formula & symmetry & system & functional & remark & result \\
\hline
Sn3MoO6 & P6322 & - & ML-r²SCAN+rVV10 & - & estimated energy band gap 0.87 eV \\
Pd5 Te4 & P2, #3 & - & ML-r2SCAN meta-GGA & - & formation enthalpy -0.32 eV per atom \\
Zr8BiNi7O32 & I-4 & - & ML-PBE0 & - & formation enthalpy -2.16 eV per atom \\
antifluorite sodium telluride (110)/hexagonal molybdenum ditelluride (0001) junction & - & - & ML-r²SCAN+rVV10 & this method failed a lab check & work of separation W$_{sep}$ 0.25 J m⁻² \\
Ni2 Rh5 V5 & C2/m, #12 & - & ML-HSE06 hybrid DFT & - & estimated energy band gap 0.00 eV \\
KLi3Te2Pt2O12 & R3c & - & ML-r²SCANh & without LO-TO splitting & maximum zone-center phonon frequency (no LO-TO splitting) 764 cm-1 \\
Fr4ZnBi2O6 & I-4m2 & (101) surface, from the bulk band edges & ML-r2SCAN meta-GGA & - & VBM depth below vacuum 3.68 eV \\
C11F13BrO3 & C2 & - & ML-r²SCAN+rVV10 & - & electron band mass 5.8 mₑ \\